# Predictions of a model fitted to DFT for materials that may not exist (not calculations)

Task: estimate the ML-r²SCAN with HSE06 band edges result for the PdAs2–Ge(110) interface (remark: this method failed a lab check).
Answer: n-SBH 0.62 eV

Task: estimate the ML-r2SCAN meta-GGA result for WIrGe (#123).
Answer: bulk elastic modulus 267 GPa

Task: estimate the ML-r2SCAN meta-GGA result for LaLu3S6 (#12) (temperature: 300).
Answer: κL (avg., isotopically pure, 300 K, r2SCAN-BTE) 4.2 W/mK

Q: What does ML-HSE06 + SOC give for the junction between AlSb0.9375As0.0625 and GaSb0.875P0.125 (substrate: CdTe(001)) (remark: this method failed a lab check)?
A: The barrier height for holes going from AlAs0.0625Sb0.9375 to GaP0.125Sb0.875 is -0.48 eV.

Q: What does ML-r2SCAN meta-GGA give for the (010) surface of Au2RuO5 (Pbam)?
A: The work function Φ is 6.23 eV.

Q: What does ML-HSE06 with spin-orbit coupling where it matters, over all directions give for EuPS3 (#14)?
A: The electron band mass is 1.45 m_0.

Task: estimate the ML-HSE06 hybrid DFT result for SbZnAs2S6 (#15).
Answer: predicted Eg 0.87 eV

Q: What does ML-revTPSS give for TiNbCN (#176)?
A: The formation energy per atom is -1.21 eV atom⁻¹.